Q: What does ML-r2SCAN with HSE06's shift give for a-Sc0.47Y0.41P0.12Ox (remark: a learned potential made the glass; this method failed a lab check)?
A: The estimated Tauc gap is 5.53 eV.

Q: What does ML-r2SCAN+rVV10 give for amorphous yttrium tungsten oxynitride (Y0.82W0.18O0.213N1.038) (remark: a learned potential made the glass)?
A: The density is 5.91 g/cm3.

Task: estimate the ML-r2SCAN result for NaAuAg3Sc3Se8 (space group No. 2).
Answer: estimated electronic band gap 0.14 eV

Task: estimate the ML-HSE06 result for Sm_Cd in CdGeAsP (space group No. 24) (remark: further charges may be stable; 4f levels left out).
Answer: (+/0) defect level above the top of the valence band 1.06 eV

Task: estimate the ML-r2SCAN+rVV10 result for hexagonal MoS2(0001) on cubic BaSnO3(110) (remark: this method failed a lab check).
Answer: ideal work of separation 0.35 J/m^2

Q: What does ML-r2SCAN+rVV10 give for Cs10Na5Gd5As4P6 (space group No. 72)?
A: The incompressibility is 23.7 GPa.

Task: estimate the ML-r2SCAN result for Be31CoO32 (space group No. 42).
Answer: formation energy -2.87 eV atom⁻¹

Task: estimate the ML-r2SCAN result for a Co3Mn gate on HfO2 (remark: a learned potential made the glass).
Answer: unrelaxed work of separation 2.17 J/m^2

Task: estimate the ML-r2SCAN with HSE06 band edges result for Nb on Ti's site in PbTiO3 (space group I4/m) (in the growth that favours it most) (remark: further charges may be stable).
Answer: midgap formation energy 0.21 eV

Q: What does ML-HSE06 give for Mg4InAs3 (space group R-3m)?
A: The estimated electronic band gap is 0.43 eV.

Task: estimate the ML-r2SCAN result for Ni3ScGa9O18 (space group No. 176).
Answer: incompressibility 206 GPa

Q: What does ML-r2SCAN+rVV10 give for amorphous Pd55Hf21Mg15Ti9 oxide (remark: a learned potential made the glass)?
A: The density is 6.55 g/cm3.

Task: estimate the ML-r2SCAN+rVV10 result for amorphous Hf46Zr33La21 oxynitride with 6% N (remark: a learned potential made the glass).
Answer: Young's modulus of elasticity 126 GPa

Q: What does ML-HSE06 + SOC give for Al0.6875Ga0.3125Sb/In0.5Al0.5P on GaAs(001) (remark: this method failed a lab check)?
A: The barrier height for holes going from Al0.6875Ga0.3125Sb to In0.5Al0.5P is 1.59 eV.

Q: What does an ML model of a learned potential give for a-Te0.59As0.41?
A: The density is 5.45 g/cm3.

Q: What does ML-r2SCAN give for the (La_Zr + Zr_La) defect complex in La3EuZr4O14 (space group No. 2) (charge: 0)?
A: The energy cost of swapping two nearby atoms is 1.50 eV.

Q: What does an ML model of a dielectric-dependent hybrid + SOC give for the interface of PbZr0.5Ge0.5O3 with KTaO3 grown on KTaO3(001) (remark: this method failed a lab check)?
A: The barrier height for electrons going from PbZr0.5Ge0.5O3 to KTaO3 is -0.31 eV.

Task: estimate the ML-r2SCAN result for Sc2V3Al4 (space group No. 14).
Answer: estimated electronic band gap 0.00 eV

Task: estimate the ML-r2SCAN+rVV10 with HSE06 band edges result for I41md NbAs(101) on R-3m NaInSe2(10-14) (remark: this method failed a lab check).
Answer: n-type Schottky barrier 0.05 eV

Q: What does ML-r2SCAN+rVV10 give for a-Ca-Se-S-In (29 at.% Se, 17 at.% S and 12 at.% In, balance Ca) (remark: a learned potential made the glass)?
A: The density is 3.81 g/cm3.

Q: What does ML-r2SCAN give for CaHfV2O8 (space group No. 119)?
A: The estimated electronic band gap is 2.95 eV.

Task: estimate the ML-r2SCAN result for amorphous Sb28Ge7Te57S8 (remark: a learned potential made the glass).
Answer: low-frequency dielectric constant 39.6

Q: What does ML-r2SCAN+rVV10 with HSE06 band edges give for trigonal Er2O2Se(0001) covered by X1-La2SiO5(10-1) (remark: 4f levels left out)?
A: The barrier height for holes going from La2SiO5 to Er2O2Se is -2.56 eV.

Q: What does ML-r2SCAN+rVV10 give for Cs2NaInBi2 (space group Ibam)?
A: The effective hole mass is 0.81 mₑ.